These calculated values have been blurred a little, so none is exact

approximate HSE06 gives an O atom occupying a N lattice site complexed with a Fe atom occupying a Ga lattice site in gallium nitride a pairing energy (neutral pair from neutral constituents, > 0 is attractive) of 1.46 eV.